β-Al0.5In0.5GaO3/β-Al0.5Ga1.5O3 on β-Ga2O3(−201)
functional: an ML model of a dielectric-dependent hybrid + spin-orbit coupling
remark: this method failed a lab check
ΔE$_{c}$ (second layer relative to the first layer): 0.2 eV

SrHf0.5Ti0.5O3/K0.5Ag0.5Nb0.75Sb0.25O3 on GdScO3(001)
functional: an ML model of a dielectric-dependent hybrid + spin-orbit coupling
remark: this method failed a lab check
ΔE$_{c}$ (second layer relative to the first layer): -1.5 eV

CaHfO$_{3}$–PbSnO$_{3}$ heterointerface, (001) orientation, at the in-plane lattice constant of SrTiO$_{3}$
functional: an ML model of a dielectric-dependent hybrid + spin-orbit coupling
remark: this method failed a lab check
ΔE$_{c}$ (second layer relative to the first layer): -2.7 eV

BiInO$_{3}$–KTaO$_{3}$ heterointerface, (001) orientation, at the in-plane lattice constant of K$_{0.5}$Ag$_{0.5}$TaO$_{3}$
functional: an ML model of a dielectric-dependent hybrid + spin-orbit coupling
remark: this method failed a lab check
ΔE$_{c}$ (second layer relative to the first layer): -0.6 eV

SrTiO3/CaZr0.5Ti0.5O3 on KTa0.75Nb0.25O3(001)
functional: an ML model of a dielectric-dependent hybrid + spin-orbit coupling
remark: this method failed a lab check
ΔE$_{c}$ (second layer relative to the first layer): 0.8 eV

BaTi$_{0.5}$Ge$_{0.5}$O$_{3}$–PbHfO$_{3}$ heterointerface, (001) orientation, at the in-plane lattice constant of SrTiO$_{3}$
functional: an ML model of a dielectric-dependent hybrid + spin-orbit coupling
remark: this method failed a lab check
ΔE$_{c}$ (second layer relative to the first layer): -0.6 eV

β-Al1.5In0.5O3/β-Al0.25In0.25Ga1.5O3 on β-Ga2O3(010)
functional: an ML model of a dielectric-dependent hybrid + spin-orbit coupling
remark: this method failed a lab check
ΔE$_{c}$ (second layer relative to the first layer): -0.8 eV

Ba$_{0.5}$Sr$_{0.5}$TiO$_{3}$–PbTi$_{0.25}$Ge$_{0.75}$O$_{3}$ heterointerface, (001) orientation, at the in-plane lattice constant of SrTiO$_{3}$
functional: an ML model of a dielectric-dependent hybrid + spin-orbit coupling
remark: this method failed a lab check
ΔE$_{c}$ (second layer relative to the first layer): 0.1 eV